Estimates from a network trained on simulations (not calculations).

ML-r²SCAN predicts that LaGdS3 in Pnma, No. 62 has a CBM effective mass of 0.6 mₑ. ML-r²SCAN+rVV10 predicts that K3Sc2BiS6 in C2/m, No. 12 has a CBM effective mass of 1.4 mₑ. ML-HSE06 with spin-orbit coupling where it matters, over all directions gives Sr3Bi2O6 in I4/mmm (carriers: electrons) a CBM effective mass of 0.4 mₑ. ML-r²SCAN+rVV10 gives Cs2SnTeS4 in P-1, No. 2 a CBM effective mass of 1.2 mₑ. ML-r²SCAN+rVV10 predicts that BAsSe4 in I-4, No. 82 has a CBM effective mass of 0.6 mₑ. ML-r²SCAN predicts that Ba2Cu5F14 in C2/c, No. 15 has a CBM effective mass of 22 mₑ. ML-r²SCAN+rVV10 gives Rb3Na6La8Pu4S6O18 in P-1, No. 2 a CBM effective mass of 16 mₑ. ML-r²SCAN gives Ba2Li2Lu2As2Se8S in P-1, No. 2 a CBM effective mass of 0.6 mₑ. ML-r²SCAN+rVV10 predicts that PoOBr in R-3m, No. 166 has a CBM effective mass of 0.3 mₑ. ML-r²SCAN+rVV10 gives AsF5 (arsenic pentafluoride) in I4/m, No. 87 a CBM effective mass of 0.9 mₑ. ML-r²SCAN+U gives Bi3Fe5O12 garnet a CBM effective mass of 5 mₑ. ML-r²SCAN+U+rVV10 gives In7CoH7Br30 in P21/m, No. 11 a CBM effective mass of 16 mₑ. ML-r²SCAN predicts that Li3Cu2OsO6 in C2/m has a CBM effective mass of 3 mₑ. ML-r²SCAN gives SrMoSeO6 in P312, No. 149 a CBM effective mass of 2.5 mₑ. ML-r²SCAN predicts that Cu3Ta2O8 in P-1, No. 2 has a CBM effective mass of 8 mₑ. ML-r²SCAN+rVV10 gives SnAs2O7 in P-1 a CBM effective mass of 0.5 mₑ. ML-r²SCAN+rVV10 gives K2TlPaSe4 in P2/m a CBM effective mass of 8 mₑ. ML-r²SCAN predicts that Zn2(C2O4)Cl2·2H2O in C2/m, No. 12 has a CBM effective mass of 7 mₑ. ML-r²SCAN gives Li5AgGe2S7 in C2/c, No. 15 a CBM effective mass of 0.8 mₑ. ML-r²SCAN+rVV10, without spin-orbit coupling, over all directions predicts that AgAl3As2S2 in P-4m2, No. 115 has a CBM effective mass of 0.3 mₑ. ML-r²SCAN+U+rVV10 predicts that Tl2NaMn3Cl9 in R-3m, No. 166 has a CBM effective mass of 2.4 mₑ. ML-r²SCAN+U predicts that Mg2Ti3O8 in P31c has a CBM effective mass of 3 mₑ. ML-r²SCAN+U+rVV10 predicts that VN2F4 in P2/m, No. 10 has a CBM effective mass of 25 mₑ. ML-r²SCAN predicts that Ba2WO5 in Pnma, No. 62 has a CBM effective mass of 1.7 mₑ.